{"compound": "ZrMo3O8", "space_group": "P3m1, #156", "method": "ML-r2SCAN and HSE06", "static k value": 18.7}